## cubic gold (100)/tetragonal barium trisulfide (001)
ML-r²SCAN+rVV10 with HSE06 band edges results
remark: this method failed a lab check
n-type Schottky barrier: 0.73 eV

## film of hexagonal aluminum nitride (11-20) on cubic ceria (110)
ML-r²SCAN+rVV10 with HSE06 band edges results
VBO (film relative to the substrate): 1.31 eV

## monolayer WSSe (S side down) on TaC(100)
ML-r²SCAN+rVV10 with HSE06 band edges results
remark: this method failed a lab check
n-type Schottky barrier: 0.19 eV

## lithium ditungstate (No. 2), oxygen-site fluorine, Δμ at the growth limit of lowest defect ΔH$_{f}$
ML-r²SCAN with HSE06 band edges results
remark: further charges may be stable
formation energy (E$_{F}$ = E$_{g}$/2): 0.06 eV

## Mg$_{9}$Zr$_{3}$Ag$_{4}$Pd$_{8}$ (No. 123)
ML-r²SCAN+rVV10 results
predicted band gap: 0.00 eV

## GdBiTe$_{3}$ (No. 160)
ML-r²SCAN results
Tr(κ$_{L}$)/3 of the isotopically pure material at 300 K (BTE, r2SCAN functional): 1.95 W/mK

## Hg in Al at 400 K
ML-r²SCAN results
free energy change per solute atom on segregation from the bulk to grain boundaries: -0.46 eV

## Be$_{3}$SiS$_{5}$ (No. 20)
ML-r²SCAN+rVV10 results
electron band mass: 0.54 m₀